Source of all values: a machine-learned model estimating the named method's output, not calculations or measurements. Some random noise has been added.

The interfacial segregation energy obtained with ML-r2SCAN for a single Al atom replacing Si at the plane of contact between V3Sn and Si(110) (remark: an idealized interface) is -1.61 eV.
For a substitutional Sb atom in the interfacial region of YZn/Si(001) (remark: an idealized interface), we find the ML-r2SCAN interfacial segregation energy (energy at the preferred interface site, taking the semiconductor interior as zero) to be -1.8 eV.
ML-r2SCAN | S at an interstitial site at the interface of SiGe(110) with an overlayer of Ni (remark: an idealized interface) | segregation energy (energy change on moving the dopant from inside the semiconductor to its most stable interface site) | -3.4 eV
The table lists the ML-r2SCAN energy of segregation (dopant at the optimal interface site minus dopant in the semiconductor) for substitutional As on the Si site at the boundary between Si(001) and a film of Rh (fcc) (remark: an idealized interface) as about -0.88 eV.
For P at a site normally held by Si at the interface between NbPt2 (relaxed from COD 1523673) and SiGe(110) (remark: an idealized interface), ML-r2SCAN gives the dopant segregation energy (positive if the dopant prefers the semiconductor interior to every interface site) as about -0.97 eV.
Within ML-r2SCAN, the segregation energy for an interstitial Ni atom where AuCu3 meets SiGe(001) (remark: an idealized interface) comes to -1.0 eV.
Within the ML-r2SCAN approximation, the dopant segregation energy (best interface site relative to the semiconductor interior, negative if the interface is preferred) for one Ta atom in an interstitial position in the interfacial region of Sc2Pt (relaxed from COD 2106085)/Si(110) (remark: an idealized interface) takes the value about -1.88 eV.
Here the minimum segregation energy (interface minus semiconductor interior, at the most favourable site) for one Na atom in an interstitial position at the interface that SiGe(110) forms with V3Si (remark: an idealized interface) is given by ML-r2SCAN as about -2.4 eV.
This section concerns Be on the Ge sublattice at the boundary between Ge(110) and a film of Cu (remark: an idealized interface), whose bulk-to-interface transfer energy (dopant energy at the best interface site minus that in the semiconductor) in ML-r2SCAN is -0.4 eV.
Turning to a single vanadium interstitial at the Si(001) face beneath a layer of ZrW2 (remark: an idealized interface), the ML-r2SCAN bulk-to-interface transfer energy (dopant energy at the best interface site minus that in the semiconductor) amounts to about -1.8 eV.
If ML-r2SCAN is used for Na on SiGe(110) with an extra Zr atom between lattice sites at the interface (remark: an idealized interface), the resulting minimum segregation energy (interface minus semiconductor interior, at the most favourable site) is about -1.19 eV.
When Sc at an interstitial site at an interface site in the Be/Ge(110) stack (remark: an idealized interface) is treated with ML-r2SCAN, the dopant segregation energy is about -2.0 eV.
The segregation energy per atom (most stable interface position minus a position inside the semiconductor) for an interstitial Sc atom at the interface that Si(111) forms with Y2In (relaxed from COD 1539401) (remark: an idealized interface), according to ML-r2SCAN, is -0.9 eV.
The ML-r2SCAN interface segregation energy for an extra C atom between lattice sites at the Tl/Si(001) interface (remark: an idealized interface) is -2.33 eV.
The minimum segregation energy (interface minus semiconductor interior, at the most favourable site) that ML-r2SCAN assigns to a single Fe interstitial at the interface between Re and Ge(001) (remark: an idealized interface) is -2.99 eV.
The ML-r2SCAN functional places the segregation energy (final minus initial energy as the dopant leaves the semiconductor interior for the best interface site) for the AuZn/Si(110) interface with an interstitial F atom (remark: an idealized interface) at -1.7 eV.
Based on ML-r2SCAN, the interface segregation energy (lowest-energy interface site minus semiconductor bulk site) for the Ag_i defect at the LaSi/Ge(001) interface (remark: an idealized interface) is estimated at -3.1 eV.
Turning to YSb on Si(001) with the C_i defect at the interface (remark: an idealized interface), the ML-r2SCAN best-site segregation energy amounts to -2.6 eV.
